As2 Mg2 Sr1 in P-3m1 by ML-DFT (r2SCAN) -> mean lattice thermal conductivity with one isotope of each element at 300 K by the Boltzmann equation in r2SCAN 8 W/(m K)